Estimated by a model fitted to DFT

Crystal; Symmetry; Case; Functional; Result
wurtzite GaN; P63mc; As on N's site next to interstitial F; ML-HSE; binding energy (positive if they attract) (between neutral defects) 0.71 eV
alpha-Al2O3; R-3c; B on Al's site next to interstitial Co; ML-predicted HSE; binding energy (positive if they attract) (Fermi level at the conduction band's bottom) 1.86 eV
alpha-quartz SiO2; P3221; C on O's site next to interstitial Li; ML-HSE; binding energy (positive if they attract) (Fermi level at mid-gap) 0.57 eV
HfO2; Pca21; Nb on Hf's site next to W on Hf's site; surrogate HSE; binding energy (positive if they attract) (Nb_Hf(-1) + W_Hf(-2) → Nb_Hf–W_Hf(-3)) 0.14 eV
3C-SiC; F-43m; B on Si's site next to Pd on Si's site; ML-HSE; binding energy (positive if they attract) (B_Si(-1) + Pd_Si(0) → B_Si–Pd_Si(-1)) 0.25 eV
monoclinic hafnium zirconate; Pc, monoclinic; complex formed by F incorporated on the O sublattice and an interstitial Li atom (F_O–Liᵢ), ordered alloy structure; ML-HSE; binding energy (positive if they attract) (F_O(+1) + Li_i(-1) → F_O–Li_i(0)) 0.5 eV
aluminium nitride; -; complex formed by Hf incorporated on the Al sublattice and Sn incorporated on the Al sublattice (Hf_Al–Sn_Al); ML-predicted HSE; binding energy (positive if they attract) (Hf_Al(+1) + Sn_Al(+1) → Hf_Al–Sn_Al(+2)) -0.56 eV
β-Ga2O3; C2/m; C on Ga's site next to interstitial K; ML-estimated HSE; binding energy (positive if they attract) (C_Ga(+1) + K_i(+1) + 2 e⁻ → C_Ga–K_i(0)) 0.81 eV
gallium monoarsenide; -; complex formed by La incorporated on the Ga sublattice and Zn incorporated on the Ga sublattice (La_Ga–Zn_Ga); ML-estimated HSE; binding energy (positive if they attract) (La_Ga(0) + Zn_Ga(-1) + h⁺ → La_Ga–Zn_Ga(0)) 0.16 eV
hexagonal lanthanum sesquioxide; P-3m1, trigonal; complex formed by Be incorporated on the La sublattice and an interstitial N atom (Be_La–Nᵢ); ML-predicted HSE; binding energy (positive if they attract) (Be_La(-1) + N_i(+1) → Be_La–N_i(0)) 1.09 eV
2H-WSe2; P63/mmc; interstitial Be next to interstitial H; ML-HSE; binding energy (positive if they attract) (Be_i(+2) + H_i(+1) → Be_i–H_i(+3)) -0.77 eV